Neural-network predictions for real and hypothetical materials (not calculations):

When CaY4Pt5 [P4/mmm, #123] is calculated with ML-r2SCAN (remark: probably metallic, and in good metals electrons carry most of the heat), the κ_min is 0.554 W m-1 K-1.

We ran ML-r2SCAN on Ca2Zn5Co4 [Fmmm, #69] and found that its V/N is 16.4 Å³ per atom.

When Rb2CoGeO4 [Cmc2_1, #36] is calculated with ML-r2SCAN+U and HSE06, the highest polar LO phonon frequency is 816 1/cm.

When La2RhGaZn [P21/m] is calculated with ML-r2SCAN, the rms electron group velocity at E_F is 3.27 ×10⁵ m/s.

We ran ML-r2SCAN shifted to the HSE06 gap on SrAc2IrO6 [P21/c] and found that its birefringence Δn at 589 nm is 0.35.

When melt-quenched amorphous tin lanthanum oxide (La/(Sn+La) = 0.43) is calculated with ML-r2SCAN with HSE06's shift (remark: a learned potential made the glass; this method failed a lab check), the optical constant n at 633 nm is 2.046.

When V6ZnAs [Pm-3, #200] is calculated with ML-r2SCAN, the total DOS at the Fermi energy is 1.11 per eV per atom.

We ran ML-r2SCAN on Al6Zn5Pd [P2/m, #10] and found that its rms electron group velocity at E_F is 10.9 ×10⁵ m/s.

We ran ML-r2SCAN on Co3Pt [P6_3/mmc, #194] and found that its abs. cross section per particle volume (small sphere in water, 400–700 nm) is 9.8 μm²/μm³.

We ran ML-r2SCAN on CuAlIn [Pnma] and found that its ε″ (interband, 1 eV) is 30.1.

When Ti3Sn7O20 [Cmmm, #65] is calculated with ML-r2SCAN, the vibrational free energy F_vib at T = 1000 K is -188 meV atom⁻¹.

We ran ML-r2SCAN on YRhGeF [P4/nmm, #129] and found that its ε″ (interband, 1 eV) is 9.5.

We ran ML-r2SCAN+rVV10 on Rb8SnSb4 [Fd-3m, #227] and found that its vibrational free energy F_vib at T = 1000 K is -601 meV atom⁻¹.

When CaAl2GeO4(OH)4 [I4_1/a, #88] is calculated with ML-r2SCAN, the specific heat c_v at 298 K is 0.810 J/(g K).

We ran ML-HSE06 on Er3Si3O10F [P2_1/c, #14] and found that its optical polarizability is 19.9 Å³ per formula unit.

When Ba4Nb6O19 [I23, #197] is calculated with ML-r2SCAN, the bulk modulus of elasticity is 95 GPa.